Estimates, from a fitted model

Table. ML-estimated fusion temperature [K].
RbBeSb is 1206
Ag₁.₂Ga₁.₈ is 577
HoH₀.₉₉₄O₀.₀₀₆ (Fm-3m) is 1483
Ga2Ag2Sn2P4S15 is 888
LuPd2 is 1872
TbH₂Cl is 1218
Li₃Nb₃Ag₂S₁₁ is 1107
GaTeBr7 is 459
TbZn₂Ir is 1458
CsNb2TiNO9 is 1307
CuCs₂Se₃I is 828
ErB₄O is 2474
VHg2 (Imma) is 997
KTmO₂ is 2209
Ti2B is 2205
NbC₂O₂N₃ is 642
Na₀.₈Ag₀.₂F is 961
RbCoBr₃ is 777
Rb₆Li₂W₃I₂₀ is 718
Tl₂Sn(PS₃)₂ is 817
LiBi(PSe₃)₂ is 868
La₃Al₅O₁₂ is 2071
AlTm2 (Pnma) is 1367
Ba₂Mg₂NiTe₅ is 1369
KScSiSe₄ is 1190
ScNa₂ is 625
Rb₈CeO₆ is 1096
CrNiGe is 1302
Nd₈MgAl₂Ge₈ is 1699
Y₂AlZn₂ is 1282
KSrSb is 1344
Cs₂H₂OsI₈ is 545